nickel(II) sulfide (space group P$\bar{3}$m1) by ML-r2SCAN+rVV10 → plasma frequency ω$_{p}$ 3.81 eV
Y3Au4Zn2 (space group I4mm) by ML-r2SCAN → plasma frequency ω$_{p}$ 4.13 eV
TaNbGa$_{2}$ (space group P2$_{1}$/m) by ML-r2SCAN → plasma frequency ω$_{p}$ 3.18 eV
La$_{3}$Mg$_{18}$Cu$_{6}$SnPd$_{5}$ (space group P4/mmm) by ML-r2SCAN → plasma frequency ω$_{p}$ 3.64 eV